Estimated by a model fitted to DFT

When Ba on Si's site next to W on Si's site in zircon-type ZrSiO4 is calculated with ML-estimated HSE06 (remark: shallow levels aren't counted), the thermodynamic +1/0 level above the valence band is 1.98 eV.
When a nearest-neighbor pair of Zn on the In site and a S_O substitution in cubic In2O3 is calculated with ML-HSE06, the binding energy of the pair in charge state +1 is 1.71 eV.
We ran ML-estimated r2SCAN on diffusing Ge interstitials carrying total charge 0 in bulk 2H-WSe2 and found that its migration energy is 0.93 eV.
When As substituting for Si paired with substitutional Mg on the Si sublattice in 3C-SiC (space group F-43m) is calculated with estimated HSE06 (remark: shallow levels aren't counted), the ε(+1/0) − E_V is 0.23 eV.
We ran surrogate HSE06 on a complex of iron substituting for hafnium and a W_Zr substitution in HfZrO4 (space group Pc) (an ordered alloy) (remark: shallow levels aren't counted) and found that its position of the +3/+2 level above the VBM is 0.42 eV.
We ran ML-predicted HSE06 on a vacancy on the Al sublattice as a nearest neighbour of Fe substituting for Al in rhombohedral LaAlO3 and found that its binding energy of the pair in charge state -2 is 0.5 eV.
We ran surrogate HSE06 on interstitial H and P substituting for Ce on neighbouring sites in ceria (CeO2) (space group Fm-3m) and found that its stabilization energy of the pair in P_Ce(+1) + H_i(+1) → P_Ce–H_i(+2) is 0.76 eV.
We ran ML-predicted HSE06 on a barium atom occupying a molybdenum site next to silicon at a molybdenum site in 2H-MoS2 (space group P63/mmc) (remark: shallow levels aren't counted) and found that its transition level below conduction band (-1/-2) is 0.73 eV.
When a single K interstitial and an interstitial O atom on neighbouring sites in wurtzite AlN is calculated with ML-predicted HSE06, the equilibrium binding energy at the conduction band's bottom is 1.5 eV.
When the As_C-V_C pair with charge 0 in diamond is calculated with ML-r2SCAN, the migration barrier is 8.18 eV.
We ran ML-predicted HSE06 on one Sn atom in place of a host Si atom directly beside Ca on the Si sublattice in α-quartz SiO2 and found that its binding energy of the pair in charge state -1 is 0.34 eV.
When the +2 state of Au in interstitial configuration in Ga2O3 (space group C2/m) (β-phase) is calculated with surrogate r2SCAN, the migration energy is 0.53 eV.